Surrogate-model predictions

{"compound": "Fe2B(001) on a Ca2V2O7(101) substrate", "method": "ML-predicted r2SCAN+rVV10", "remark": "this method failed a lab check: work of separation", "work of separation [J/m²]": 1}
{"compound": "Ni3Si(100) on an Au(111) substrate", "method": "ML-predicted r2SCAN+rVV10", "work of separation [J/m²]": 3.55}
{"compound": "α-W(111) on an YMg(110) substrate", "method": "ML-predicted r2SCAN+rVV10", "work of separation [J/m²]": 3.25}
{"compound": "Zr3Te(110) on a SiGe(110) substrate", "method": "ML-predicted r2SCAN+rVV10", "remark": "this method failed a lab check: work of separation", "work of separation [J/m²]": 4.04}
{"compound": "Rb2S(110) on a MgSe2(110) substrate", "method": "ML-predicted r2SCAN+rVV10", "work of separation [J/m²]": 0.66}
{"compound": "ZrSi(111) covered by Mo(110)", "method": "ML-predicted r2SCAN+rVV10", "remark": "this method has passed no lab check, and failed one on pairs that react", "work of separation [J/m²]": 4.15}
{"compound": "rock salt-type TaN(001) covered by Zr(0001)", "method": "ML-predicted r2SCAN+rVV10", "remark": "this method has passed no lab check, and failed one on pairs that react", "work of separation [J/m²]": 3.26}
{"compound": "TmIn3(110) on a La2Zr2O7(110) substrate", "method": "ML-predicted r2SCAN+rVV10", "remark": "this method failed a lab check: work of separation", "work of separation [J/m²]": 0.97}
{"compound": "VN(100) on an AlGaAs2(001) [zincblende (100)] substrate", "method": "ML-predicted r2SCAN+rVV10", "remark": "this method failed a lab check: work of separation", "work of separation [J/m²]": 1.13}
{"compound": "Ba2Nb5O9(001) on a LaS(100) substrate", "method": "ML-predicted r2SCAN+rVV10", "work of separation [J/m²]": 2.13}
{"compound": "YRh2(110) on a MnS(100) substrate", "method": "ML-predicted r2SCAN+rVV10", "remark": "this method failed a lab check: work of separation", "work of separation [J/m²]": 2.03}
{"compound": "W2B(101) on a Nb3Au(111) substrate", "method": "ML-predicted r2SCAN+rVV10", "work of separation [J/m²]": 5.27}
{"compound": "HgIn(10-14) on a Ba3P4(010) substrate", "method": "ML-predicted r2SCAN+rVV10", "remark": "this method failed a lab check: work of separation", "work of separation [J/m²]": 1}
{"compound": "Nb3Si2(100) on a Cu2HgSiSe4(110) substrate", "method": "ML-predicted r2SCAN+rVV10", "remark": "this method failed a lab check: work of separation", "work of separation [J/m²]": 2.32}
{"compound": "LiTl(100) on a BaF2(110) substrate", "method": "ML-predicted r2SCAN+rVV10", "remark": "this method failed a lab check: work of separation", "work of separation [J/m²]": 0.77}
{"compound": "PaIr3(100) on a PrCd(111) substrate", "method": "ML-predicted r2SCAN+rVV10", "work of separation [J/m²]": 4.06}
{"compound": "Ag(100) on an Ag3AsS4(010) substrate", "method": "ML-predicted r2SCAN+rVV10", "remark": "this method failed a lab check: work of separation", "work of separation [J/m²]": 1.09}
{"compound": "MgPd(110) on an YSi(010) substrate", "method": "ML-predicted r2SCAN+rVV10", "work of separation [J/m²]": 2.09}
{"compound": "PtSi(100) on a Si(110) substrate", "method": "ML-predicted r2SCAN+rVV10", "remark": "this method failed a lab check: work of separation", "work of separation [J/m²]": 2.71}
{"compound": "Co2MnSi(211) on a Cr2AlC(0001) substrate", "method": "ML-predicted r2SCAN+rVV10", "work of separation [J/m²]": 4.96}
{"compound": "MgAl2C2(0001) on a MgMoN2(0001) substrate", "method": "ML-predicted r2SCAN+rVV10", "work of separation [J/m²]": 1.27}
{"compound": "TaNi3(001) on a Ba2Nb5O9(001) substrate", "method": "ML-predicted r2SCAN+rVV10", "work of separation [J/m²]": 2.01}
{"compound": "4H SiC(11-20) on a CdP2(100) substrate", "method": "ML-predicted r2SCAN+rVV10", "work of separation [J/m²]": 1.13}
{"compound": "Pm-3m Sc3InN(110) on Pm-3m Ni3Si(110)", "method": "ML-predicted r2SCAN+rVV10", "work of separation [J/m²]": 3.89}
{"compound": "Im-3m Fe(110) on Pm-3m RuAl(100)", "method": "ML-predicted r2SCAN+rVV10", "work of separation [J/m²]": 4.81}
{"compound": "Im-3m Ir3Ge7(100) on P4/mmm Ba2Nb5O9(001)", "method": "ML-predicted r2SCAN+rVV10", "work of separation [J/m²]": 1.45}
{"compound": "rhombohedral Ga2O3(10-11) on a Bi2MgO6(100) substrate", "method": "ML-predicted r2SCAN+rVV10", "work of separation [J/m²]": 1.36}
{"compound": "SrGa4(112) on a BaMoO3(100) substrate", "method": "ML-predicted r2SCAN+rVV10", "work of separation [J/m²]": 1.4}
{"compound": "Pm-3m YbHg(111) on F-43m ScAuSn(110)", "method": "ML-predicted r2SCAN+rVV10", "remark": "this method failed a lab check: work of separation", "work of separation [J/m²]": 2.03}
{"compound": "Rh(110) on a La3TaO7(001) substrate", "method": "ML-predicted r2SCAN+rVV10", "remark": "this method failed a lab check: work of separation", "work of separation [J/m²]": 2.18}
{"compound": "NdPt2(110) on an YTaO4(001) substrate", "method": "ML-predicted r2SCAN+rVV10", "remark": "this method failed a lab check: work of separation", "work of separation [J/m²]": 1.51}
{"compound": "ZrS3(001) on a TaRuSb(110) substrate", "method": "ML-predicted r2SCAN+rVV10", "work of separation [J/m²]": 1.51}